According to ML-HSE06, C4H20I8Ta2O4Sb2 (space group No. 14) has an estimated band gap in the presence of spin-orbit coupling of 2.07 eV.